Compound	Theory	Remark	Work of interfacial separation per unit area [J/m^2]
TiC(001) covered by Zn(0001)	ML-r2SCAN+rVV10	this method failed a lab check	1.53